compound	method	remark	result
P42/mnm MgF2(100) on C2/c ZrMo2O8(20-1)	ML-r2SCAN+rVV10 with HSE06 band edges	-	VBO (MgF2 relative to ZrMo2O8) -2.39 eV
RbAlF4(100) deposited on Ba3As2O8(0001)	ML-r2SCAN+rVV10 with HSE06 band edges	-	VBO (RbAlF4 relative to Ba3As2O8) -3.13 eV
SiO2(100) (P41212) deposited on trigonal SiO2(10-11), lattice match 2	ML-r2SCAN+rVV10 with HSE06 band edges	-	VBO (film relative to the substrate) 0.17 eV
P63/mmc InSe(0001) on P63mc CdS(0001)A	ML-r2SCAN+rVV10 with HSE06 band edges	-	VBO (InSe relative to CdS) 0.07 eV
CaCO3(21-34) deposited on trigonal SiO2(10-10), lattice match 3	ML-r2SCAN+rVV10 with HSE06 band edges	-	VBO (CaCO3 relative to SiO2) 1.51 eV
BiOCl(001) deposited on hexagonal GaN(10-10)	ML-r2SCAN+rVV10 with HSE06 band edges	-	VBO (BiOCl relative to GaN) -2.07 eV
AlN(10-10) deposited on WSe2(0001)	ML-r2SCAN+rVV10 with HSE06 band edges	-	VBO (AlN relative to WSe2) -1.45 eV
C2/m As2Te3(001) on R-3m AgScO2(0001)	ML-r2SCAN+rVV10 with HSE06 band edges	-	VBO (As2Te3 relative to AgScO2) 0.83 eV
KNdS2(10-14) deposited on GaAs(111)B	ML-r2SCAN+rVV10 with HSE06 band edges	4f levels left out	VBO (KNdS2 relative to GaAs) -1.80 eV
F-43m ZnS(110) on Fm-3m Na2Te(111), fit 2	ML-r2SCAN+rVV10 with HSE06 band edges	-	VBO (ZnS relative to Na2Te) -1.22 eV
Fm-3m Mg2Ge(110) on Fm-3m CaF2(110)	ML-r2SCAN+rVV10 with HSE06 band edges	-	VBO (Mg2Ge relative to CaF2) 7.04 eV
Ca2Ta2O7(110) deposited on ZrS3(001)	ML-r2SCAN+rVV10 with HSE06 band edges	-	VBO (Ca2Ta2O7 relative to ZrS3) 0.87 eV